Surrogate-model predictions

{"formula": "SiGe, ordered as zinc blende (the real alloy is random)", "case": "Br atom at an interstitial site with charge +3", "xc": "ML-estimated HSE06", "migration energy [eV]": 1.98}
{"formula": "β-Si3N4", "case": "interstitial Se atoms with charge +2", "xc": "ML-r2SCAN", "migration energy [eV]": 0.33}
{"formula": "GeO2", "sg": "P3121", "case": "vacancy-assisted C on O sites (with V_O) carrying total charge 0, α-quartz", "xc": "ML-predicted r2SCAN", "migration barrier [eV]": 3.09}
{"formula": "zinc-blende AlAs", "case": "La interstitial, q = +1", "xc": "surrogate r2SCAN", "kinetic barrier to long-range diffusion [eV]": 1.51}
{"formula": "ZnSe", "sg": "F-43m", "case": "0 state of the interstitial Cr atom, zinc-blende", "xc": "estimated HSE06", "activation energy for migration [eV]": 0.6}
{"formula": "ZrSiO4", "case": "Re atom at an interstitial site, q = 0, zircon-type", "xc": "estimated r2SCAN", "migration barrier [eV]": 1.12}
{"formula": "HfO2", "sg": "P21/c", "case": "Br migration by the interstitial mechanism, monoclinic, charge +3", "xc": "estimated HSE06", "migration enthalpy [eV]": 2.46}
{"formula": "LaAlO3", "sg": "R-3c", "case": "diffusing N interstitials [-1], rhombohedral", "xc": "ML-predicted r2SCAN", "migration barrier [eV]": 1.38}